ML-HSE06 predicts that Hf2OSe (P6_3/mmc, no. 194) has a predicted band gap of 0.00 eV.
ML-HSE06 gives K6UO8 (Fm-3m, no. 225) a predicted band gap of 1.23 eV.
ML-HSE06 gives C14H12FeAs8 (P-1, no. 2) a predicted band gap of 2.31 eV.
ML-HSE06 predicts that LiAlSn3O8 (P6_3mc, no. 186) has a predicted band gap of 4.02 eV.
ML-DD-RSH-CAM with spin-orbit coupling predicts that HgCa2F6 (P-3m1) has a predicted band gap of 8.17 eV.
ML-DD-r2SCANH with spin-orbit coupling predicts that CdAg2S2 (P-3m1, no. 164) has a predicted band gap of 1.10 eV.
ML-HSE06 gives ZrMo3O8 (P3m1) a predicted band gap of 1.92 eV.
ML-HSE06 gives Mg2CoNiF12 (P2/c) a predicted band gap of 2.37 eV.
ML-HSE06 gives AlV4Se8 (R3m, no. 160) a predicted band gap of 0.92 eV.
ML-HSE06 predicts that PdAu2Te2 (P-1, no. 2) has a predicted band gap of 0.00 eV.
ML-HSE06 gives Rb2NaLiH4 (P21/c) a predicted band gap of 4.49 eV.
ML-GW (G0W0@r2SCAN) gives Sr2Si (Pnma, no. 62) a predicted band gap of 0.95 eV.
ML-HSE06 gives Lu(IO3)3 (R-3, no. 148) a predicted band gap of 5.22 eV.
ML-HSE06 predicts that BaEu2CO5 (P-4b2, no. 117) has a predicted band gap of 2.46 eV.
ML-HSE06 gives ZnBeGe2N4 (I-42m, no. 121) a predicted band gap of 3.58 eV.
ML-HSE06 predicts that B9At3H4Cl3O4 (P2_1, no. 4) has a predicted band gap of 3.41 eV.
ML-HSE06 predicts that BiNb6S8 (P-3) has a predicted band gap of 0.00 eV.
ML-HSE06 predicts that C10H4Cl5NO2S (P-1, no. 2) has a predicted band gap of 3.75 eV.
ML-HSE06 predicts that Ra3WN4 (P-43m, no. 215) has a predicted band gap of 2.17 eV.
ML-HSE06 predicts that In2GeSe2 (Pnma, no. 62) has a predicted band gap of 0.72 eV.
ML-HSE06 gives Gd24Ga7AlO48 (P-1, no. 2) a predicted band gap of 5.32 eV.
ML-HSE06 gives NaUBrI4 (C2/m, no. 12) a predicted band gap of 2.61 eV.
ML-HSE06 predicts that Ta2Si2NiTe4 (Pbam, no. 55) has a predicted band gap of 0.00 eV.
ML-G0W0 with spin-orbit coupling predicts that Pt2CsP7F24 (R3m, no. 160) has a predicted band gap of 6.71 eV.
ML-DD-RSH-CAM with spin-orbit coupling gives C4H9NOS2 (P-1, no. 2) a predicted band gap of 6.70 eV.
ML-HSE06 gives Sr2MgOsGe6 (I4/m, no. 87) a predicted band gap of 0.00 eV.
ML-HSE06 gives C6H13NS4 (P2/c) a predicted band gap of 3.81 eV.
ML-HSE06 predicts that Na6SrI8 (Fm-3m, no. 225) has a predicted band gap of 4.85 eV.
ML-HSE06 predicts that Nb2Ge7Mo7O17 (Pca21) has a predicted band gap of 1.08 eV.
ML-HSE06 predicts that BaCd3Mg8N8 (P2/m, no. 10) has a predicted band gap of 1.70 eV.
ML-HSEsol gives BaInAlSe4 (I222, no. 23) a predicted band gap of 3.00 eV.
ML-HSE06 gives CH4AgClN2S (Pbca, no. 61) a predicted band gap of 4.09 eV.